* TlPd2Mg (Fm-3m, No. 225), (210) face: ML-r2SCAN meta-GGA vacuum work function 4.05 eV
* MnGeB2 (I41/amd, No. 141), (116) face: ML-r2SCAN meta-GGA vacuum work function 4.66 eV
* Al2Pt9Fe (P4/mmm, No. 123), (112) face: ML-r2SCAN meta-GGA vacuum work function 5.21 eV
* Ga5Pt2 (C2/m, No. 12), (11-2) face: ML-r2SCAN+rVV10 vacuum work function 4.51 eV
* Pt8Co24In4Sc9Y3 (C2, No. 5), (131) face: ML-r2SCAN meta-GGA vacuum work function 3.92 eV
* CsInZrTe3 (P21/c), (011) surface: ML-r2SCAN+D4 vacuum work function 3.59 eV
* ScTa3Mo2 (Cmmm), (131) surface: ML-r2SCAN meta-GGA vacuum work function 4.44 eV
* Mg3Zn6In28Co10Pd6 (P63/mmc), (10-10) surface: ML-r2SCAN meta-GGA vacuum work function 4.17 eV